Estimates from a network trained on simulations for real and hypothetical materials (not calculations)

LaVN₃ [Pbcm, no. 57] / ML-r2SCAN / plasma frequency ωp 2.27 eV
Ir(110) deposited on SrSb₂O₆(10-11) / ML-r2SCAN+rVV10 with HSE06 band edges (remark: this method failed a lab check) / n-type barrier height 1.13 eV
Co₂Se₃ [R-3, no. 148] / ML-r2SCAN+rVV10 / K0 90 GPa
amorphous SiYOx (Si:Y = 57:43) / ML-r2SCAN (remark: a learned potential made the glass) / formation energy per atom (ΔEf) -3.30 eV per atom
Na₂Ni₅Al₁₈O₃₂F₂ [R-3m, no. 166] / ML-r2SCAN / K0 137 GPa
Ta₃V₃MoSe₁₄ [R3, no. 146] / ML-r2SCAN / elastic shear modulus 22.1 GPa
(010)-oriented Cu₂FeGaS₄ surface [P222₁, no. 17] / ML-r2SCAN+rVV10 / ionisation energy 5.58 eV
TiN(001) on top of CaO(110) / ML-r2SCAN+rVV10 (remark: this method failed a lab check) / ideal work of separation (W_sep) 1.27 J m-2